Task: estimate the ML-DFT-r2SCAN result for a V_O (q = 0) center in orthorhombic Bi2SiO5 in Cmc2_1, #36 (O-rich).
Answer: formation energy 3.9 eV

Q: What does ML-DFT-r2SCAN give for amorphous SiO2/HfO2 with a mixed-oxide dipole layer (75% B, 25% Ti) (remark: a learned potential made the glass; this method failed a lab check; the HfO2 is largely crystalline)?
A: The threshold voltage shift is -0.10 V.

Q: What does ML-DFT-r2SCAN give for V3PdAu in P-3m1, #164?
A: The formation enthalpy is -0.1 eV atom⁻¹.

Task: estimate the ML-r2SCAN+rVV10 result for the As3SiSe6 (0 1 0) surface in Cmc2_1, #36.
Answer: E_surf 0.2 J/m^2

Q: What does ML-DFT-r2SCAN give for Ga(SeO4)F in C2/c, #15?
A: The total (electronic + ionic) dielectric constant is 7.

Task: estimate the ML-r2SCAN with HSE06 band edges result for ZrGa2 on O-terminated diamond(111) (remark: this method failed a lab check).
Answer: Schottky barrier to the conduction band 4.0 eV

Q: What does ML-r2SCAN+U give for the MgMnF4 (2 1 3) surface in I4_1/a, #88 (from the bulk band edges)?
A: The ionization potential (IP) is 7.3 eV.

Q: What does ML-DFT-r2SCAN give for Ce4RhPt6Ge6 in Im-3m, #229?
A: The estimated bandgap is 0.0 eV.

Q: What does ML-DFT-r2SCAN give for Sc9ZnNiN3 in R3m, #160?
A: The estimated bandgap is 0.0 eV.

Q: What does ML-HSE06 + spin-orbit coupling give for a HgCdS (62.5% Hg)/CdMgSe (6.25% Cd) heterostructure (substrate: InP(001)) (remark: this method failed a lab check)?
A: The electron barrier from the first layer into the second layer is 1.7 eV.

Task: estimate the ML-DFT-r2SCAN result for the LiSi3BO8 (0 1 0) surface in P-1, #2 (from the bulk band edges).
Answer: ionization potential (IP) 8.0 eV

Q: What does ML-DFT-HSE06 give for the Ba2ZnWO6 (01-15) surface in R-3m, #166 (from the bulk band edges)?
A: The ionization potential (IP) is 6.9 eV.

Task: estimate the ML-r2SCAN with HSE06's shift result for amorphous Ta2O5-HfO2 (40 mol% HfO2, balance Ta2O5) (remark: a learned potential made the glass; this method failed a lab check).
Answer: estimated Tauc band gap 4.7 eV

Task: estimate the ML-DFT-r2SCAN result for Sn2Pd4In3 in P3m1, #156.
Answer: estimated bandgap 0.0 eV

Q: What does ML-DFT-PBEsol give for the Cs2Pd2Ag (10-11) surface in R-3m, #166?
A: The electron work function is 2.0 eV.

Q: What does ML-r2SCAN with HSE06 band edges give for a Te_Sb center in Hf2Pd2AlSb in I-42d, #122 (remark: further charges may be stable)?
A: The (-1/0) thermodynamic transition level above the valence band edge is 0.9 eV.

Task: estimate the ML-DFT-r2SCAN result for TiGe2N4 in Fd-3m.
Answer: direction-averaged phonon thermal conductivity of the isotopically pure crystal at 300 K from the Boltzmann transport equation with r2SCAN 31 W/(m·K)

Q: What does ML-HSE06 + spin-orbit coupling give for an Al0.75Ga0.25As0.25Sb0.75/AlGaSb (25% Al) heterostructure (substrate: InAs(110)) (remark: this method failed a lab check)?
A: The electron barrier from the first layer into the second layer is -0.1 eV.

Q: What does ML-DFT-r2SCAN give for LaCeS2Te in I4mm?
A: The hole effective mass m_h* is 19 m0.

Q: What does ML-r2SCAN with HSE06 band edges give for a Ho_Hg center in BaCaHgSb2 in Cmc2_1, #36 (in the growth that favours it most) (remark: further charges may be stable)?
A: The defect formation energy at mid-gap is 1.2 eV.

Q: What does ML-DFT-r2SCAN give for Ti4GeO10 in I4_1/a, #88?
A: The estimated bandgap is 2.7 eV.

Q: What does ML-r2SCAN+U give for SrCaMoF7 in P2_1/c, #14?
A: The electron effective mass is 3 m0.

Task: estimate the ML-DFT-r2SCAN result for the BeZnS2 (10-10) surface in P3, #143.
Answer: ionization potential (IP) 6.5 eV

Task: estimate the ML-DFT-r2SCAN result for the BiRhO3 (11-20) surface in R-3, #148 (from the bulk band edges).
Answer: ionization potential (IP) 5.0 eV

Q: What does ML-DFT-r2SCAN give for TlBi16Sc15O48 in R3, #146?
A: The elastic shear modulus is 48 GPa.

Task: estimate the ML-DFT-r2SCAN result for ZrRu2 on AlGaN2(0001).
Answer: interfacial energy γ 0.6 J/m^2

Q: What does ML-r2SCAN+rVV10 with HSE06 band edges give for monolayer GaTe on CoSi2(111) (remark: this method failed a lab check)?
A: The Schottky barrier to the conduction band is 1.3 eV.

Task: estimate the ML-r2SCAN with HSE06's shift result for amorphous Si78Ga22 (remark: a learned potential made the glass; this method failed a lab check).
Answer: estimated Tauc band gap 1.3 eV

Q: What does ML-r2SCAN+rVV10 on a learned potential's paths give for interstitial fluorine diffusion in MnGa3OsPtF6 in P-1, #2 (path: the easiest)?
A: The migration barrier is 0.6 eV.

Q: What does ML-r2SCAN with HSE06's shift give for amorphous SrO-PbO (38 mol% PbO, balance SrO) (remark: a learned potential made the glass; this method failed a lab check)?
A: The estimated Tauc band gap is 2.7 eV.

Task: estimate the ML-DFT-r2SCAN result for amorphous SiO2/HfO2 with an oxide layer of 50% La and 50% Ta (remark: a learned potential made the glass; this method failed a lab check; the HfO2 is largely crystalline).
Answer: threshold voltage shift -0.36 V

Task: estimate the ML-r2SCAN with HSE06's shift result for amorphous Ge31Si31Se29Sb9 (remark: a learned potential made the glass; this method failed a lab check).
Answer: estimated Tauc band gap 0.8 eV